Estimates for ideal, clean interfaces

With surrogate r2SCAN+rVV10, we obtain for MgI2 (0001) (P-3m1) on a K2SiF6 (111) (Fm-3m) substrate an ideal work of separation (W_sep) of 0.2 J m-2.

With surrogate r2SCAN+rVV10, we obtain for Sr (001) in contact with rutile-structured GeO2 (110) (remark: this method failed a lab check: a work of adhesion's change between two substrates) a separation work of 2 J m-2.

With surrogate r2SCAN+rVV10, we obtain for Pm-3m TiRu(100) on Pm-3m Ti3AlC(100) an ideal work of separation (W_sep) of 6.4 J m-2.

Calculations on YTaO4 (001) (P2/c) on a SrZrO3 (010) (Pnma) substrate with surrogate r2SCAN+rVV10 yield an ideal work of separation (W_sep) of 1.3 J m-2.

With surrogate r2SCAN+rVV10, we obtain for HfW2 (100) (Fd-3m) on a ZrSi2 (001) (Cmcm) substrate an ideal work of separation (W_sep) of 4.1 J m-2.

Calculations on AgMg (110) in contact with NbB (010) with surrogate r2SCAN+rVV10 (remark: this method has passed no lab check, and failed one on pairs that react) yield a separation work of 2.6 J m-2.

Calculations on I-42d CuAlS2(101) on P-4m2 AlInAs2(112) [zincblende (110)] with surrogate r2SCAN+rVV10 yield an ideal work of separation (W_sep) of 0.8 J m-2.

Calculations on P63mc BeO(11-20) on F-43m InP(111)A with surrogate r2SCAN+rVV10 yield an ideal work of separation (W_sep) of 0.4 J m-2.

With surrogate r2SCAN+rVV10, we obtain for SrTa2O6 (100) (Pnma) on a SrTiO3 (100) (Pm-3m) substrate an ideal work of separation (W_sep) of 1.4 J m-2.

With surrogate r2SCAN+rVV10, we obtain for SrZrN2 (10-14) (R-3m) on a CdS (110) (F-43m) substrate an ideal work of separation (W_sep) of 0.8 J m-2.

Calculations on FeNi (101) (P4/mmm) on a ScPtSb (110) (F-43m) substrate with surrogate r2SCAN+rVV10 (remark: this method failed a lab check: work of separation) yield an ideal work of separation (W_sep) of 2.7 J m-2.

Calculations on MgCN2 (11-20) (R-3m) on a BaWO4 (101) (I4_1/a) substrate with surrogate r2SCAN+rVV10 yield an ideal work of separation (W_sep) of 0.8 J m-2.

With surrogate r2SCAN+rVV10, we obtain for In (101) in contact with LiAlO2 (100) (remark: this method failed a lab check: a work of adhesion's change between two substrates) a separation work of 0.4 J m-2.

With surrogate r2SCAN+rVV10, we obtain for Ta (100) (Im-3m) on an IrSi (101) (Pnma) substrate an ideal work of separation (W_sep) of 4.5 J m-2.

Calculations on Mo2N (100) (I4_1/amd) on a NbAs (103) (I4_1md) substrate with surrogate r2SCAN+rVV10 yield an ideal work of separation (W_sep) of 2.7 J m-2.

With surrogate r2SCAN+rVV10, we obtain for Pm-3m RuAl(110) on Fm-3m PrN(100) (remark: this method failed a lab check: work of separation) an ideal work of separation (W_sep) of 2.1 J m-2.

With surrogate r2SCAN+rVV10, we obtain for InGaN2 (100) (Pmc2_1) [wurtzite (11-20)] on a BaTiO3 (100) (P4mm) substrate an ideal work of separation (W_sep) of 2.6 J m-2.

Calculations on ZrMo2 (111) (Fd-3m) on a Ti5Al2C3 (0001) (R-3m) substrate with surrogate r2SCAN+rVV10 yield an ideal work of separation (W_sep) of 5.3 J m-2.

With surrogate r2SCAN+rVV10, we obtain for Cu (001) in contact with LaScO3 (100) (remark: this method failed a lab check: a work of adhesion's change between two substrates) a separation work of 1.2 J m-2.

With surrogate r2SCAN+rVV10, we obtain for Pmmn CuTe(001) on Pmn21 TaIrTe4(001) an ideal work of separation (W_sep) of 0.3 J m-2.

Calculations on Cr5B3 (112) (I4/mcm) on a VTc (111) (Pm-3m) substrate with surrogate r2SCAN+rVV10 yield an ideal work of separation (W_sep) of 5.4 J m-2.

Calculations on AgGaTe2 (110) (I-42d) on a TaVO5 (100) (Pnma) substrate with surrogate r2SCAN+rVV10 yield an ideal work of separation (W_sep) of 0.2 J m-2.

Calculations on Co2MnGa (100) (Fm-3m) on a SrZrO3 (010) (Pnma) substrate with surrogate r2SCAN+rVV10 (remark: this method failed a lab check: work of separation) yield an ideal work of separation (W_sep) of 2.2 J m-2.

With surrogate r2SCAN+rVV10, we obtain for YB12 (111) (Fm-3m) on a WS2 (0001) (P6_3/mmc) substrate (remark: this method failed a lab check: work of separation) an ideal work of separation (W_sep) of 0.5 J m-2.

With surrogate r2SCAN+rVV10, we obtain for Pd (111) in contact with β-silicon nitride-structured Si3N4 (0001) (remark: this method failed its lab check) a separation work of 2.3 J m-2.

With surrogate r2SCAN+rVV10, we obtain for Cs (111) (Im-3m) on a CdS (0001)B (P6_3mc) substrate (remark: this method failed a lab check: work of separation) an ideal work of separation (W_sep) of 1.2 J m-2.

Calculations on Sr (10-10) (P6_3/mmc) on a CoSi2 (110) (Fm-3m) substrate with surrogate r2SCAN+rVV10 yield an ideal work of separation (W_sep) of 2.3 J m-2.

Calculations on IrO2 (101) (P4_2/mnm) on a NaF (100) (Fm-3m) substrate with surrogate r2SCAN+rVV10 (remark: this method failed a lab check: work of separation) yield an ideal work of separation (W_sep) of 0.5 J m-2.

With surrogate r2SCAN+rVV10, we obtain for Na (110) (Im-3m) on a RuGa2 (001) (Fddd) substrate (remark: this method failed a lab check: work of separation) an ideal work of separation (W_sep) of 1.5 J m-2.

Calculations on Nb6C5 (11-1) (C2/m) on a Mo2C (101) (Pbcn) substrate with surrogate r2SCAN+rVV10 yield an ideal work of separation (W_sep) of 4.2 J m-2.

Calculations on LaMg3 (110) (Fm-3m) on a GeTe (11-20) (R3m) substrate with surrogate r2SCAN+rVV10 (remark: this method failed a lab check: work of separation) yield an ideal work of separation (W_sep) of 1.6 J m-2.

With surrogate r2SCAN+rVV10, we obtain for KZnF3 (110) (Pm-3m) on a LaScO3 (001) (Pnma) substrate an ideal work of separation (W_sep) of 2.2 J m-2.